| compound | space group | case | theory | remark | result |
|---|---|---|---|---|---|
| tetragonal ordered AgHg$_{0.5}$Zn$_{0.5}$Br$_2$ | I-42m, #121 | (1 1 0) facet | ML-r²SCAN | - | ionization potential 6.23 eV |
| monolayer WSi2N4 on Ru(11-20) | - | - | ML-r2SCAN+rVV10 | - | work of separation without relaxation 0.87 J/m² |
| orthorhombic HgCuAs | Pnma, #62 | (2 1 0) facet | ML-RPBE | - | E$_{ads}$(N) from RPBE 1.82 eV |
| tetragonal Fe$_3$Sb | I4/mcm, #140 | (1 0 1) facet | ML-r²SCAN | - | r2SCAN-calculated hydrogen adsorption energy ΔE_H -0.68 eV |
| YGa$_x$Sc$_{1-x}$O$_3$ (x = 0.75)/LaAl$_x$Ga$_{1-x}$O$_3$ (x = 0.75) heterostructure grown on YGa$_{0.75}$Sc$_{0.25}$O$_3$(001) | - | - | an ML model of a dielectric-dependent hybrid+SOC | this method failed a lab check | valence band offset ΔE$_v$ (positive if lower in LaAl$_{0.75}$Ga$_{0.25}$O$_3$) -0.16 eV |
| tetragonal Ca$_3$Ti$_2$Cu$_2$Sb$_4$ | P4/mmm, #123 | - | ML-r²SCAN | - | formation energy per atom -0.74 eV per atom |
| glassy La$_{0.57}$Nb$_{0.37}$Ti$_{0.06}$O$_{1.9}$ | - | - | ML-r²SCAN | a learned potential made the glass | static k value 23.2 |
| tetragonal RbCd$_4$P$_3$ | P4/mmm, #123 | (1 0 3) facet | ML-r2SCAN+rVV10 | - | γ$_{surf}$ 0.54 J/m² |